# Approximate values from a learned model for possibly hypothetical materials (not simulated directly)

melt-quenched amorphous Cu45Si39H16 (mass density 2.855 g cm⁻³) | ML-r2SCAN+rVV10 (remark: a learned potential made the glass) | formation energy per atom (E_form): 0.24 eV per atom
amorphous Hf85La8Lu7 oxide | ML-r2SCAN+rVV10 (remark: a learned potential made the glass) | formation energy per atom (E_form): -3.75 eV per atom
amorphous Ge47As4Se49 | ML-r2SCAN+rVV10 (remark: a learned potential made the glass) | formation energy per atom (E_form): -0.11 eV per atom
amorphous W27Sb33S26Te14 | ML-r2SCAN+rVV10 (remark: a learned potential made the glass) | formation energy per atom (E_form): -0.12 eV per atom
a-W71Co18Ta11 | ML-r2SCAN (remark: a learned potential made the glass) | formation energy per atom (E_form): 0.32 eV per atom
melt-quenched amorphous 47.2ZnO·24.7MgO·12.4In2O3·15.7SiO2 | ML-r2SCAN+rVV10 (remark: a learned potential made the glass) | formation energy per atom (E_form): -2.13 eV per atom
melt-quenched amorphous 84.6MgO·9.9B2O3·5.5ZrO2 | ML-r2SCAN+rVV10 (remark: a learned potential made the glass) | formation energy per atom (E_form): -2.90 eV per atom
amorphous Co87B8Nb5 | ML-r2SCAN (remark: a learned potential made the glass) | formation energy per atom (E_form): 0.09 eV per atom
melt-quenched amorphous 67.4HfO2·25.7TiO2·7Ta2O5 | ML-r2SCAN+rVV10 (remark: a learned potential made the glass) | formation energy per atom (E_form): -3.53 eV per atom
melt-quenched amorphous Si0.63Ge0.37O0.839N0.774 | ML-r2SCAN+rVV10 (remark: a learned potential made the glass) | formation energy per atom (E_form): -1.58 eV per atom
melt-quenched amorphous 72SiO2·28ZrO2 | ML-r2SCAN+rVV10 (remark: a learned potential made the glass) | formation energy per atom (E_form): -3.13 eV per atom
a-Au70Ni15P15 | ML-r2SCAN (remark: a learned potential made the glass) | formation energy per atom (E_form): -0.01 eV per atom
melt-quenched amorphous Ge11As20Se69 | ML-r2SCAN+rVV10 (remark: a learned potential made the glass) | formation energy per atom (E_form): -0.07 eV per atom
melt-quenched amorphous 60.6HfO2·14.3P2O5·25.1GeO2 | ML-r2SCAN+rVV10 (remark: a learned potential made the glass) | formation energy per atom (E_form): -2.95 eV per atom
melt-quenched amorphous Ge21Sb19Se60 | ML-r2SCAN+rVV10 (remark: a learned potential made the glass) | formation energy per atom (E_form): -0.18 eV per atom
melt-quenched amorphous 85.1SiO2·12.3MgO·2.6Al2O3 | ML-r2SCAN+rVV10 (remark: a learned potential made the glass) | formation energy per atom (E_form): -2.97 eV per atom
melt-quenched amorphous Si0.68Al0.32O0.666N0.782 | ML-r2SCAN+rVV10 (remark: a learned potential made the glass) | formation energy per atom (E_form): -1.94 eV per atom
melt-quenched amorphous 47Nb2O5·48.5HfO2·4.5P2O5 | ML-r2SCAN+rVV10 (remark: a learned potential made the glass) | formation energy per atom (E_form): -3.07 eV per atom
amorphous Si72Ga21O7 at 2.511 g/cm³ | ML-r2SCAN+rVV10 (remark: a learned potential made the glass) | formation energy per atom (E_form): 0.00 eV per atom
melt-quenched amorphous Si21Sb6Se73 | ML-r2SCAN+rVV10 (remark: a learned potential made the glass) | formation energy per atom (E_form): -0.27 eV per atom
melt-quenched amorphous B0.67Hf0.33O1.274N0.261 | ML-r2SCAN+rVV10 (remark: a learned potential made the glass) | formation energy per atom (E_form): -2.62 eV per atom
melt-quenched amorphous Si66B34 (mass density 2.099 g cm⁻³) | ML-r2SCAN+rVV10 (remark: a learned potential made the glass) | formation energy per atom (E_form): 0.36 eV per atom
melt-quenched amorphous In13As13Se74 | ML-r2SCAN+rVV10 (remark: a learned potential made the glass) | formation energy per atom (E_form): -0.15 eV per atom
amorphous Hf38Si32Al30 oxide | ML-r2SCAN+rVV10 (remark: a learned potential made the glass) | formation energy per atom (E_form): -3.31 eV per atom